Estimates, from a fitted model

ML-estimated lattice constant a [nm]
CsCeTe2 (space group R-3m): 0.477
Mn9Bi5O5 (space group P4/n): 0.422
Ti3Si (space group Pm-3m, cubic): 0.452
Be13Ni (space group Fm-3c, cubic): 0.80
CsSmSe2 (space group R-3m, rhombohedral): 0.432
Mn3RhTe (space group P2_13, cubic): 0.527
CsO12Te2V3 (space group P6_3, hexagonal): 0.73
Ta5P4 (space group I4/m): 0.93
LiMgVF6 (space group P4_2/mnm, tetragonal): 0.479
SbRu2 (space group P-62m, hexagonal): 0.67
Si5Y2Re3 (space group P4/mnc): 1.08
H2NiGeC6Sb6 (space group Fm-3m): 0.90
C0.1P0.9 (space group P6_3/mmc, hexagonal): 0.92
SnNiO3 (space group R3c): 0.514
EuPt5 (space group P6/mmm): 0.540
K3TbI6 (space group Fm-3m, cubic): 1.13
Ga7C3N3 (space group P6_3mc, hexagonal): 0.329
ScCuGa5 (space group P4/mmm, tetragonal): 0.402
Ga4AsNCl6 (space group I-42d, tetragonal): 0.99
Dy0.43Y0.57ZnO3 (space group P6_3cm, hexagonal): 0.557
Nd3NiInO7 (space group P63): 0.78
HfRe0.95V0.05Si (space group P-62m): 0.76
Mg0.81Ca0.19O (space group Fm-3m): 0.495
KMgInCl6 (space group Fd-3m, cubic): 0.98